Crystal & Symmetry & System & Method & Remark & Result \\
\hline
BaClF₅Pb₂ & P4/nmm & - & ML-DFT-r2SCAN & - & formation energy -2.94 eV/atom \\
In(101) contact to single-layer WS₂ & - & - & ML-r2SCAN+rVV10 with HSE06 band edges & this method failed a lab check & n-type barrier height 0.35 eV \\
Ga₂O₇Si₂ & P2₁/c & substitutional P on the Si site & ML-r2SCAN with HSE06 band edges & further charges may be stable & (+/0) charge transition level above the VBM 5.24 eV \\
LiO₈Ta₃ & R3m & - & ML-r2SCAN, averaged at 300 K, over all directions & - & average effective mass of holes 3.4 m_e \\